# Estimates from a network trained on simulations for possibly hypothetical materials

Within ML-r2SCAN+rVV10 with HSE06 band edges, the Pnma SrCaSn(100)/F$\bar{4}$3m BeTe(100) heterointerface is found to have a valence offset (film less substrate) of 1.05 eV.

Within ML-r2SCAN+rVV10 with HSE06 band edges, the Pbca HfO$_2$(010)/R$\bar{3}$m YOF(0001) heterointerface is found to have a valence offset (film less substrate) of -0.22 eV.

the Fm$\bar{3}$m SrS(100)/Fd$\bar{3}$m Ge(111) heterointerface was studied in ML-r2SCAN+rVV10 with HSE06 band edges, where its valence offset (film less substrate) equals -2.52 eV.

Within ML-r2SCAN+rVV10 with HSE06 band edges, the P2$_1$/m Zn$_3$Mo$_2$O$_9$(001)/P6/mmm Li$_3$N(10$\bar{1}$0) heterointerface is found to have a valence offset (film less substrate) of -2.92 eV.

Within ML-r2SCAN+rVV10 with HSE06 band edges, the Fm$\bar{3}$m PbF$_2$(111)/F$\bar{4}$3m CdTe(100) heterointerface is found to have a valence offset (film less substrate) of -2.76 eV.

Within ML-r2SCAN+rVV10 with HSE06 band edges, the P4/mmm K$_2$PdCl$_4$(001)/P$\bar{3}$m1 La$_2$O$_3$(0001) heterointerface, fit 3 is found to have a valence offset (film less substrate) of 0.16 eV.

the R$\bar{3}$m Bi$_2$Te$_2$S(0001)/Pa$\bar{3}$ MgSe$_2$(100) heterointerface was studied in ML-r2SCAN+rVV10 with HSE06 band edges, where its valence offset (film less substrate) equals 0.43 eV.

Within ML-r2SCAN+rVV10 with HSE06 band edges, the Fm$\bar{3}$m CaF$_2$(111)/P$\bar{1}$ Ca$_2$V$_2$O$_7$(101) heterointerface is found to have a valence offset (film less substrate) of -2.12 eV.

Within ML-r2SCAN+rVV10 with HSE06 band edges, the Fm$\bar{3}$m KI(100)/C2/c Nb$_2$O$_5$(100) heterointerface is found to have a valence offset (film less substrate) of 2.13 eV.

Within ML-r2SCAN+rVV10 with HSE06 band edges, P42/mnm MgF2(110) on I4/mmm Sr4As2O(101), fit 2 is found to have a valence offset (film less substrate) of -6.72 eV.

Within ML-r2SCAN+rVV10 with HSE06 band edges, the Fd$\bar{3}$m Ag$_2$MoO$_4$(110)/P2$_1$/m PbTi$_3$O$_7$(100) heterointerface is found to have a valence offset (film less substrate) of -0.09 eV.

Within ML-r2SCAN+rVV10 with HSE06 band edges, P-4m2 CdZnTe2(100) [zincblende (110)] on Pnma GeS(001) is found to have a valence offset (film less substrate) of -0.17 eV.